# Learned estimates of DFT results

Q: What does ML-r2SCAN + spin-orbit coupling give for F5HoRb2 in Pnma?
A: The conduction spin splitting is 0 meV.